Neural-network predictions:

We ran ML-r²SCAN on CaVO2(AsO4) (P21/c) (remark: without LO-TO splitting) and found that its highest zone-center phonon frequency is 982 cm⁻¹.
We ran ML-r2SCAN+U on Zn2Sc2S7 (Fd-3m) (remark: without LO-TO splitting) and found that its highest zone-center phonon frequency is 433 cm⁻¹.
When Y2As2O7·2H2O (P-1, No. 2) is calculated with ML-r²SCAN (remark: without LO-TO splitting), the highest zone-center phonon frequency is 3767 cm⁻¹.
We ran ML-r2SCAN0 on ZnGa2O4 (zinc gallium oxide) (Fd-3m, No. 227) (remark: without LO-TO splitting) and found that its highest zone-center phonon frequency is 718 cm⁻¹.
When C3H5ClN2O (P21/c, No. 14) is calculated with ML-r²SCAN (remark: without LO-TO splitting), the highest zone-center phonon frequency is 3441 cm⁻¹.
When ScIn17Al6O36 (scandium indium aluminum oxide) (P1, No. 1) is calculated with ML-r²SCAN (remark: without LO-TO splitting), the highest zone-center phonon frequency is 731 cm⁻¹.
When NiTeO4 (P2/c) is calculated with ML-r2SCAN+U (remark: without LO-TO splitting), the highest zone-center phonon frequency is 771 cm⁻¹.
When KNa2LaO3 (potassium sodium lanthanum oxide) (Pnma, No. 62) is calculated with ML-r2SCANh (remark: without LO-TO splitting), the highest zone-center phonon frequency is 521 cm⁻¹.
We ran ML-r²SCAN on KLi4NbO5 (potassium lithium niobium oxide) (P-1, No. 2) (remark: without LO-TO splitting) and found that its highest zone-center phonon frequency is 798 cm⁻¹.
We ran ML-r²SCAN on CaLu2O4 (Pnma) (remark: without LO-TO splitting) and found that its highest zone-center phonon frequency is 658 cm⁻¹.
When CuPO(SeO3)2 (Cc, No. 9) is calculated with ML-r2SCAN+rVV10 (remark: without LO-TO splitting), the highest zone-center phonon frequency is 1112 cm⁻¹.
When C5H5NO3SZn (P21/c, No. 14) is calculated with ML-r²SCAN (remark: without LO-TO splitting), the highest zone-center phonon frequency is 3375 cm⁻¹.
We ran ML-r²SCAN on Sr3CdPtO6 (strontium cadmium platinum oxide) (R-3c, No. 167) (remark: without LO-TO splitting) and found that its highest zone-center phonon frequency is 604 cm⁻¹.
We ran ML-r²SCAN on MgSi2O5 (P2/c) (remark: without LO-TO splitting) and found that its highest zone-center phonon frequency is 1207 cm⁻¹.
When intermetallic Lu5Al (R-3m, No. 166) is calculated with ML-r²SCAN (remark: without LO-TO splitting), the highest zone-center phonon frequency is 195 cm⁻¹.
When SNiSi (R-3m, No. 166) is calculated with ML-r²SCAN (remark: without LO-TO splitting), the highest zone-center phonon frequency is 474 cm⁻¹.